Task: estimate the ML-r2SCAN+rVV10 result for BaSrHg2Mo4O16 [#2].
Answer: predicted gap slope with log volume 2.00 eV

Q: What does ML-r2SCAN give for CoIn2Se4 [#227]?
A: The predicted gap slope with log volume is 1.33 eV.

Q: What does ML-r2SCAN+rVV10 give for Mg4Zn3Cd8Se10S5 [#4]?
A: The predicted gap slope with log volume is -2.75 eV.

Q: What does ML-r2SCAN give for Na2AgS4 [P21/c]?
A: The predicted gap slope with log volume is 0.75 eV.